Machine-learning estimates, not calculations

SnO2 in P42/mnm, migration of interstitial Y, rutile, charge +3
functional: ML-predicted r2SCAN
activation energy for migration: 0.86 eV

SiC in P63mc, N migration by the vacancy mechanism, 4H, on Si's site, paired with a vacancy of Si, charge +3
functional: estimated r2SCAN
hopping barrier for long-range diffusion: 6.53 eV

BeO in P63mc, Ru interstitial [+4], wurtzite
functional: estimated r2SCAN
migration barrier: 2.85 eV

BAs, mobile interstitial H [-1], zinc-blende
functional: ML-r2SCAN
kinetic barrier to long-range diffusion: 1.14 eV

Sc2O3 in Ia-3, migration of interstitial fluorine, bixbyite, charge -1
functional: ML-HSE06
activation energy for migration: 1.47 eV

SiGe, ordered as zinc blende (the real alloy is random), diffusing Mn interstitials carrying total charge -1
functional: surrogate r2SCAN
migration barrier: 0.71 eV

AlN in P63mc, Se interstitial in the +2 charge state, wurtzite
functional: ML-HSE06
migration enthalpy: 1.74 eV